Estimates from a network trained on simulations (not calculations)

Q: What does ML-r2SCAN give for In5Ga7Sn2Bi10 (Pmmn) (remark: without LO-TO splitting)?
A: The highest-frequency Γ mode without LO–TO splitting is 175 cm-1.